Estimates, from a fitted model

ML-estimated band-gap energy [electron volts]
Na2GeHgO4 is 2.99
RbTaTe2O7 is 3.97
TlCr4.92Yb0.08Se8 is 0.66
Si0.06Ge0.94O2 is 5.01
Ni2P3NO12 is 3.88
Hf0.4Ti0.6Se2 is 0.24
CdBiHO2 is 1.82
AuSeF is 1.71
Sm2FeCBr4 is 1.58
Cd3P1.7Bi0.3 is 0.38
K0.03Li2.97SbO4 is 4.71
Li0.6K1.4O is 3.48
Cu2.207Zn1.045Sn1.002S3.96Te0.04 (No. 82) is 1.48
NiRh2O4 is 1.78
Rb0.3Na1.7GeS3 is 3.05
Cs3Bi2Br3I6 is 2.05
Rb0.95K0.05F is 10.00
Hf7TiO15.97F0.03 is 3.98
AgPSe2 is 1.89
Cs2SnBr1.47Cl4.53 is 4.00
Li2ZnSiS4 is 3.96
RbTaCl6 is 3.54
Ga1.99Cu0.01O3 is 4.85
Be0.03Zn0.97O is 3.34